Machine-learning estimates, not calculations

| Formula | Space group | System | Theory | Result |
|---|---|---|---|---|
| bulk 2H-MoS2 | - | Li on Mo's site next to N on S's site | surrogate HSE06 | E_B (neutral) 0.74 eV |
| wurtzite GaN | - | Li substituting for Ga directly beside a vacancy left by a missing Ga atom | estimated HSE06 | charge-neutral pair binding energy 1.85 eV |
| HfZrO4 | Pc | single Re atom replacing Zr in the first coordination shell of one Ca atom in place of a host Zr atom, an ordered alloy | surrogate HSE06 | fixed-charge binding energy for Ca_Zr(-2) + Re_Zr(+1) → Ca_Zr–Re_Zr(-1) 0.42 eV |
| β-Si3N4 | - | B occupying one Si site paired with substitutional Ga on the Si site at nearest-neighbour distance | ML-estimated HSE06 | stabilization energy of the pair in B_Si(0) + Ga_Si(0) → B_Si–Ga_Si(0) 0.66 eV |
| C | Fd-3m | complex of the Mn_C substitutional defect and an extra Cr atom between lattice sites at nearest-neighbour separation | ML-estimated HSE06 | binding energy evaluated at the conduction band's bottom 3.06 eV |
| zinc-blende InP | - | Li at a site normally held by In as a nearest neighbour of a single Si atom replacing In | estimated HSE06 | fixed-charge binding energy (q = -1) 0.62 eV |
| 3C-SiC | - | nearest-neighbour configuration of Ge substituting for Si and the Se_Si substitutional defect | ML-predicted HSE06 | binding energy for E_F pinned at the conduction band's bottom -0.04 eV |
| romarchite (SnO) | - | V_O defect and one Ag atom in place of a host Sn atom on neighbouring sites | estimated HSE06 | fixed-charge binding energy for Ag_Sn(-1) + v_O(0) → Ag_Sn–v_O(-1) 0.35 eV |
| monoclinic HfO2 | - | Mg_Hf-Mn_i pair | estimated HSE06 | charge-conserving binding energy for Mg_Hf(0) + Mn_i(+3) → Mg_Hf–Mn_i(+3) 3.06 eV |
| zinc-blende GaP | - | Hf-on-Ga substitution next to substitutional Se on the P site | estimated HSE06 | equilibrium binding energy at mid-gap -0.43 eV |
| α-quartz SiO2 | - | P on Si's site next to Y on Si's site | surrogate HSE06 | pair binding energy at total charge -2 0.35 eV |
| ZB GaAs | - | interstitial F beside interstitial Cr | ML-HSE06 | complex binding energy, Cr_i(+2) + F_i(-1) → Cr_i–F_i(+1) 0.95 eV |
| zinc-blende SiGe | F-43m | Ga on Si's site next to Hf on Si's site, an ordered alloy | ML-HSE06 | binding energy of the -1 complex 0.02 eV |
| crystalline InGaZnO4, with Ga and Zn ordered in rows | - | Al substituting for Ga with interstitial Fe as its nearest neighbour | ML-estimated HSE06 | stabilization energy of the pair in Al_Ga(0) + Fe_i(0) → Al_Ga–Fe_i(0) 0.03 eV |
| MgO | Fm-3m | Te-on-O substitution as a nearest neighbour of H at an interstitial site | estimated HSE06 | reaction energy gain for Te_O(+4) + H_i(+1) → Te_O–H_i(+5) -0.93 eV |
| A-La2O3 | - | N_O-Na_La complex | ML-estimated HSE06 | binding energy with pair and constituents neutral 2.78 eV |
| fluorite CeO2 | - | Cl on O's site next to Zn on Ce's site | estimated HSE06 | pair binding energy for a Fermi level at mid-gap 1.57 eV |
| sphalerite ZnSe | - | C on Se's site next to interstitial Se | surrogate HSE06 | binding energy with the Fermi level at the conduction band's bottom -1.41 eV |
| ZnTe | F-43m | C substituting for Te in the first coordination shell of C occupying one Te site | surrogate HSE06 | binding energy (positive if they attract) (C_Te(-2) + C_Te(0) → C_Te–C_Te(-2)) 0.24 eV |
| monoclinic ZrO2 | - | vacant Zr site adjacent to a single Zr vacancy | ML-HSE06 | fixed-charge binding energy (q = -1) 1.31 eV |
| rutile GeO2 | - | Hf-on-Ge substitution in the first coordination shell of Ag on the Ge sublattice | ML-predicted HSE06 | binding energy in the neutral charge state 0.26 eV |
| wurtzite AlN | P63mc | Mn substituting for Al in the first coordination shell of Mg occupying one Al site | estimated HSE06 | energy released by the reaction Mg_Al(-1) + Mn_Al(-1) → Mg_Al–Mn_Al(-2) -0.56 eV |
| θ-Al2O3 | - | Be_Al-Re_Al pair | ML-predicted HSE06 | fixed-charge binding energy (q = -2) -0.36 eV |
| anatase TiO2 | - | F atom occupying an O site paired with Lu on the Ti site | ML-HSE06 | E_B (neutral) 2.87 eV |